| compound | theory | remark | W_sep [J m⁻²] |
|---|---|---|---|
| iridium(001) deposited on iridium monosilicide (011) | ML-r2SCAN+rVV10 | this method failed a lab check | 4.52 |
| rhodium(001) deposited on indium tantalate (−111) | ML-r2SCAN+rVV10 | this method failed a lab check | 1.64 |
| Cu(001) on Mg-ended KMgF3(001) (cubic perovskite structure) | ML-r2SCAN+rVV10 | this method failed a lab check | 0.51 |
| gallium(010) deposited on barium oxide (001) | ML-r2SCAN+rVV10 | this method failed a lab check | 0.81 |
| K(110) on WO2(111) (tugarinovite structure) | ML-r2SCAN+rVV10 | this method failed a lab check | 1.13 |
| platinum(111) deposited on B-terminated vanadium diboride (0001) | ML-r2SCAN+rVV10 | this method failed a lab check | 3.83 |
| ruthenium(0001) deposited on Re-terminated rhenium diboride (0001) | ML-r2SCAN+rVV10 | this method failed a lab check | 5.75 |
| thallium(0001) deposited on ruthenium diboride (110) | ML-r2SCAN+rVV10 | this method failed a lab check | 1.60 |
| palladium(111) deposited on vanadium monoboride (101) | ML-r2SCAN+rVV10 | this method failed a lab check | 4.32 |
| nickel(111) deposited on Mg-terminated potassium magnesium fluoride (001) | ML-r2SCAN+rVV10 | this method failed a lab check | 0.59 |
| nickel(111) deposited on Ta-terminated ditantalum nitride (0001) | ML-r2SCAN+rVV10 | this method failed a lab check | 5.75 |
| copper(001) deposited on hafnium germanate (001) | ML-r2SCAN+rVV10 | this method failed a lab check | 0.97 |
| palladium(111) deposited on yttrium orthovanadate (110) | ML-r2SCAN+rVV10 | this method failed a lab check | 0.89 |
| platinum(001) deposited on calcium fluoride (110) | ML-r2SCAN+rVV10 | this method failed a lab check | 0.61 |
| iron(110) deposited on V-terminated vanadium aluminum carbide (0001) | ML-r2SCAN+rVV10 | this method failed a lab check | 5.27 |
| CuAu(101) deposited on calcium carbonate (10−14) | ML-r2SCAN+rVV10 | this method failed a lab check | 0.58 |
| cadmium(0001) deposited on BaO-terminated barium zirconate (001) | ML-r2SCAN+rVV10 | this method failed a lab check | 0.60 |
| cadmium(0001) deposited on thorium dioxide (111) | ML-r2SCAN+rVV10 | this method failed a lab check | 0.57 |
| platinum(111) deposited on beryllium oxide (11−20) | ML-r2SCAN+rVV10 | this method failed a lab check | 0.76 |
| In(101) on IrSi(011) (MnP structure) | ML-r2SCAN+rVV10 | this method failed a lab check | 1.87 |
| gold(111) deposited on Al-terminated Ti2AlC(0001) | ML-r2SCAN+rVV10 | this method failed a lab check | 2.97 |
| lithium(110) deposited on yttrium diboride (10−11) | ML-r2SCAN+rVV10 | this method failed a lab check | 1.70 |
| Mo(110) on ZrO2-ended BaZrO3(001) (cubic perovskite structure) | ML-r2SCAN+rVV10 | this method failed a lab check | 1.62 |
| rhodium(001) deposited on cadmium fluoride (110) | ML-r2SCAN+rVV10 | this method failed a lab check | 1.31 |
| antimony(0001) deposited on Ti-terminated pentatitanium trisilicide (10−11) | ML-r2SCAN+rVV10 | this method failed a lab check | 2.02 |
| zinc(0001) deposited on yttrium fluoride (001) | ML-r2SCAN+rVV10 | this method failed a lab check | 0.44 |
| indium(101) deposited on lanthanum oxychloride (001) | ML-r2SCAN+rVV10 | this method failed a lab check | 0.28 |
| Bi(0001) on LaPO4(010) (monazite structure) | ML-r2SCAN+rVV10 | this method failed a lab check | 0.27 |
| bismuth(0001) deposited on yttrium orthosilicate (−111) | ML-r2SCAN+rVV10 | this method failed a lab check | 0.42 |
| iron(110) deposited on Si-terminated ruthenium monosilicide (111) | ML-r2SCAN+rVV10 | this method failed a lab check | 3.88 |
| thallium(0001) deposited on calcium fluoride (111) | ML-r2SCAN+rVV10 | this method failed a lab check | 0.28 |
| platinum(111) deposited on tungsten disilicide (001) | ML-r2SCAN+rVV10 | this method failed a lab check | 4.84 |